Estimates, from a fitted model

Each compound, then its ML-estimated band gap [eV]
CdClBr is 5.03
La20Hf12F4O63 is 4.98
La2PO2 is 0.75
In10Sr6S21 is 2.76
Ru0.7Bi0.3Br3 is 1.09
SrLiMn3As3 is 0.86
GaP0.6Sb0.4 is 1.51
Rb1.8Cs0.2SnO2 is 2.81